Values estimated by a neural network for known or invented materials (not first-principles results):

| crystal | functional | interface energy [J/m²] |
|---|---|---|
| VPt3 on InAlAs2(001) | ML-r²SCAN | 0.37 |
| ErS on AlGaAs2(110) | ML-r²SCAN | 0.34 |
| ErS on top of GaN (0001) | ML-r²SCAN | 0.60 |
| ScNiSi on Si(111) | ML-r²SCAN | 0.68 |
| YSb on top of AlN (0001̄) | ML-r²SCAN | 1.71 |
| TiGa₃ on top of AlP (110) | ML-r²SCAN | 1.15 |
| ScPt on top of AlGaN₂ (0001) | ML-r²SCAN | 0.60 |
| NiB on top of Cd₂SeTe (001) | ML-r²SCAN | 1.04 |
| FeB₄ on top of AlGaAs₂ (001) | ML-r²SCAN | 1.89 |
| Ta3Sn on c-BN(001) | ML-r²SCAN | 3.53 |
| MgRh on top of GaSb (110) | ML-r²SCAN | -0.07 |
| CaAg on top of AlGaN₂ (0001̄) | ML-r²SCAN | 1.03 |
| ScNi₂Ga on top of Si (001), with segregated Se | ML-r²SCAN | -0.03 |
| OsO₂ on top of SiGe (001) | ML-r²SCAN | -3.18 |
| Ru2B3 on CdSe(000-1) | ML-r²SCAN | 1.27 |
| Sc₃RuC₄ on top of Ga₂AsP (110) | ML-r²SCAN | -0.13 |
| SrVO₃ on top of F-terminated diamond (111) | ML-r²SCAN | -5.19 |
| MgRh on top of Ga₂AsP (110) | ML-r²SCAN | 0.06 |
| ZrCr₂ on top of Ga₂AsSb (110) | ML-r²SCAN | 0.05 |
| SrGe on top of Ga₂AsSb (001) | ML-r²SCAN | -0.34 |
| HfRh on top of AlSb (110) | ML-r²SCAN | 0.23 |
| RhSb on top of AlAs (110) | ML-r²SCAN | 0.74 |
| AuGa on top of diamond (001) | ML-r²SCAN | 4.13 |
| NbIr on top of c-BN (110) | ML-r²SCAN | 3.76 |
| V₃Ge on top of AlGaSb₂ (110) | ML-r²SCAN | 1.09 |
| Sn on top of ZnSe (110) | ML-r²SCAN | 0.45 |
| YPt₂ on top of AlSb (001) | ML-r²SCAN | 0.15 |
| YH2 on AlGaAs2(001) | ML-r²SCAN | -0.38 |
| Y₂C on top of InAlAs₂ (110) | ML-r²SCAN | -1.41 |
| PdSn₃ on top of Ge (001) | ML-r²SCAN | 0.62 |
| ScGa₃ on top of β-Ga₂O₃ (100) | ML-r²SCAN | -2.04 |
| Nb₃Ir on top of ZnSe (110) | ML-r²SCAN | 1.06 |